Estimates for ideal, clean interfaces

[ML-estimated r2SCAN+rVV10] LiGa(110) [Fd-3m]/SrMg(110) [Pm-3m]: interface separation energy = 1.4 J/m^2
[ML-estimated r2SCAN+rVV10] LiCoO2(10-14) [R-3m]/NaYS2(10-14) [R-3m]: interface separation energy = 0.6 J/m^2
[ML-estimated r2SCAN+rVV10] Pb(111) [Fm-3m]/SrMg2N2(10-11) [P-3m1] (remark: this method failed a lab check: work of separation): interface separation energy = 0.71 J/m^2
[ML-estimated r2SCAN+rVV10] SrZrO3(001) [Pnma]/PbTiO3(100) [P4mm]: interface separation energy = 2.02 J/m^2
[ML-estimated r2SCAN+rVV10] HfO2(111) [Fm-3m]/AlN(0001)A [P63mc]: interface separation energy = 2.99 J/m^2
[ML-estimated r2SCAN+rVV10] ThRh3(100) [Pm-3m]/NdSe2(100) [P21/c] (remark: this method failed a lab check: work of separation): interface separation energy = 2.88 J/m^2
[ML-estimated r2SCAN+rVV10] TiSi2(010) [Cmcm]/CoPt(001) [P4/mmm]: interface separation energy = 4.98 J/m^2
[ML-estimated r2SCAN+rVV10] La(0001) [P63/mmc]/PbTiO3(100) [Pm-3m] (remark: this method failed a lab check: work of separation): interface separation energy = 2.83 J/m^2